Surrogate-model predictions for materials that may not exist (not first-principles results)

ML-r²SCAN with HSE06 band edges gives an arsenic-for-germanium substitution in orthorhombic CaGeMg (Pnma) (in the growth regime where the defect forms most readily) (remark: further charges may be stable) a defect formation energy E^f for a mid-gap Fermi level of 0.33 eV.
ML-r²SCAN+rVV10 with HSE06 band edges gives antisite sulfur on the tin sublattice in tetragonal stannic sulfide (P4$_{2}$/nmc) (in the growth regime where the defect forms most readily) (remark: further charges may be stable) a defect formation energy E^f for a mid-gap Fermi level of 2.18 eV.